Machine-learning estimates for materials that may not exist (not first-principles results):

1. rhombohedral TiLi2SiO2F6 in R-3, No. 148: ML-HSE06 estimated bandgap energy 5.7 eV
2. triclinic Sn3P4HNO17 in P-1, No. 2: ML-HSE06 estimated bandgap energy 4.6 eV